This document contains no calculations or measurements, only machine-learned estimates of what each named method would give. Some random noise has been added.

Based on ML-r2SCAN, the relaxed separation work for the Ag(111)-on-Si-ended V3Si(111) (A15 structure) interface carrying C at a dose of 1.2e15 cm^-2 (remark: not checked against measurements) is estimated at about 0.8 J/m².
The ML-r2SCAN+rVV10 number for the interfacial work of separation (both surfaces relaxed, impurity retained by the one that binds it more strongly) of an overlayer of V(110) on Mn5Si3-type Ti5Si3(10-10) with F at an areal density of 2.6 nm^-2 at the buried interface (remark: this method has passed no lab check, and failed one on pairs that react) is 4.1 J/m2.
For Mo(110)/tetragonal zirconia-type ZrO2(001) with S at an areal density of 12.2 nm^-2 between film and substrate (remark: not checked against measurements), the relaxed adhesion energy (work per area to split the interface, minimized over which surface keeps the impurity) expected from ML-r2SCAN is 0.1 J/m².
ML-r2SCAN+rVV10 work of adhesion (energy per area to part the interface into relaxed surfaces, leaving the impurity where the energy is lower) for an interface holding 2.4e14 atoms/cm² of F between Cu(111) and lithium niobate-type LiNbO3(11-20) (remark: this method failed a lab check: a work of adhesion's change between two substrates): about 0.98 J/m2.
